{"formula": "gadolinium scandate (110) (Pnma)/indium monoselenide (0001) (P6_3/mmc) junction", "xc": "ML-r2SCAN+rVV10 with HSE06 band edges", "remark": "4f levels left out", "electron barrier from the substrate into the film [eV]": 4.64}